# Approximate values from a learned model for possibly hypothetical materials

We ran ML-r2SCAN+rVV10 on Cmcm Pd3Te2(110) on Fm-3m Au(110) (remark: this method failed a lab check) and found that its ideal work of separation (W_sep) is 2.0 J/m^2.
When non-crystalline Si0.83Ta0.17O2.085 is calculated with an ML model of a learned potential, the specific mass is 3.0 g cm⁻³.
We ran ML-r2SCAN with HSE06 band edges on O vacancy in Ga2O3 [Cmc21] (in the growth that favours it most) (remark: further charges may be stable) and found that its defect formation energy with EF halfway between the VBM and CBM is 0.3 eV.
We ran ML-r²SCAN on Hf19C16As4 [R-3m] and found that its estimated E_gap is 0.0 eV.
When O9 Pr2 Ti3 [Pnma, #62] (for T = 300 K) is calculated with ML-r²SCAN, the lattice thermal conductivity without isotope scattering is 2.6 W m⁻¹ K⁻¹.
We ran ML-HSE06 on a learned potential's paths on Li migration by the vacancy mechanism in CsLiTe [P4/nmm] (charge: 1, path: the easiest) and found that its migration barrier is 0.6 eV.
We ran ML-r²SCAN on F1 P1 S4 Se1 [Pnma, #62] (for T = 300 K) and found that its lattice thermal conductivity without isotope scattering is 1.0 W m⁻¹ K⁻¹.
When a neutral missing carbon atom in C3 Na1 [P-3m1, #164] (C-rich regime) is calculated with ML-r²SCAN, the defect formation enthalpy ΔHf is 2.8 eV.
We ran ML-r²SCAN on KNaMg2Si4O10F2 [C2] and found that its shear modulus is 46 GPa.
We ran ML-r²SCAN on Ba3 S3 Se4 Sr3 Zn1 [P-1, #2] and found that its ε∞ (r2SCAN) is 4.8.
We ran ML-r²SCAN on Ge1 Nb2 V3 [R-3m, #166] and found that its intrinsic resistivity at 300 K is 55 micro-ohm cm.
When the interface of Y0.5Bi0.5GaO3 with K0.5Na0.5TaO3 on SrHfO3(001) is calculated with an ML model of a dielectric-dependent hybrid + spin-orbit coupling (remark: this method failed a lab check), the conduction-band offset (K0.5Na0.5TaO3 minus Y0.5Bi0.5GaO3) is -0.9 eV.
We ran ML-DD-RSH-CAM on a missing fluorine atom in Cr1 F3 [R-3c, #167] (remark: further charges may be stable) and found that its charge-state transition level (0/1−) referenced to the VBM is 7.3 eV.
When Mg1 O8 Se2 Zn1 [P2_1/c, #14] is calculated with ML-r2SCAN+U, the estimated E_gap is 3.6 eV.
When non-crystalline AlSiBOxNy (Al:Si:B = 79:14:7, O:N = 67:33) is calculated with ML-r2SCAN+rVV10 (remark: a learned potential made the glass), the formation energy relative to the pure elements is -2.5 eV atom⁻¹.
When the CdIr–a-HfO2 interface is calculated with ML-r²SCAN (remark: a learned potential made the glass), the rigid work of separation is 0.9 J/m^2.
When non-crystalline Hf0.64Sr0.22Zr0.14O1.78 is calculated with ML-r2SCAN with HSE06's shift (remark: a learned potential made the glass; this method failed a lab check), the estimated optical gap E_opt from Tauc extrapolation is 5.5 eV.
We ran ML-HSE06 on a substitutional aluminum impurity at the germanium site in Ge1 O4 Si1 [P3_121, #152] (remark: further charges may be stable) and found that its charge-state transition level (0/1−) referenced to the VBM is 1.4 eV.
We ran ML-r2SCAN+U on the Pb–Fe exchange defect in Fe1 O6 Pb1 Pt1 [P-3, #147] (charge: 0) and found that its antisite pair formation energy (nearby sites) is 0.8 eV.
When the Ti-terminated Ti3SiC2(0001) (312 MAX structure)/Ti(0001) interface is calculated with ML-r2SCAN+rVV10 (remark: this method failed a lab check), the separation work is 4.5 J/m^2.
When Si0.90625Sn0.09375/AlAs0.8125P0.1875 on ZnSe(001) is calculated with ML-HSE06 + spin-orbit coupling (remark: this method failed a lab check), the conduction-band offset (AlAs0.8125P0.1875 minus Si0.90625Sn0.09375) is 0.3 eV.
When Ca9 Ge2 S15 Sn3 [P2_1/c, #14] is calculated with ML-r²SCAN, the enthalpy of formation is -1.7 eV atom⁻¹.
We ran ML-r²SCAN on a neutral missing boron atom in B1 La3 Sc1 [Pm-3m, #221] (B-rich regime) and found that its defect formation enthalpy ΔHf is 0.4 eV.
When Ca0.5Pb0.5TiO3/BiAl0.5Y0.5O3 on Ba0.5Pb0.5SnO3(001) is calculated with an ML model of a dielectric-dependent hybrid + spin-orbit coupling (remark: this method failed a lab check), the valence-band offset (Ca0.5Pb0.5TiO3 minus BiAl0.5Y0.5O3) is 0.5 eV.